ML-r2SCAN+rVV10 with HSE06 band edges predicts that tin(100) deposited on TiO2-terminated barium titanate (001) has an electron barrier of 0.0 eV. ML-HSE06 predicts that Sb2B3N3Se2Br2 (space group P321) has a predicted band gap of 1.8 eV. ML-r2SCAN+rVV10 predicts that amorphous Si37B29Ca20Y14 oxide (remark: a learned potential made the glass) has a Young's modulus of 68 GPa. ML-r2SCAN gives Ti₂IrAuCu₂Al₂ (space group P-4m2, #115) a predicted band gap of 0.0 eV. ML-HSE06 gives Sr₇Sb₃O₂ (space group I4/mmm, #139) a predicted band gap of 0.0 eV. ML-r2SCAN+rVV10 predicts that amorphous Cu₁₉Si₈₁ (at.%, density 2.512 g/cm³) (remark: a learned potential made the glass) has a Young's modulus of 123 GPa. ML-r2SCAN with hybrid band edges gives amorphous Al₀.₇Ta₀.₃O₁.₅₄N₀.₁₇/single-layer molybdenum diselenide (remark: a learned potential made the glass; this method failed a lab check) an electron barrier of 1.3 eV. ML-r2SCAN and r2SCAN+rVV10 gives Ba₄As₂O (space group I4/mmm, #139) a static permittivity of 46.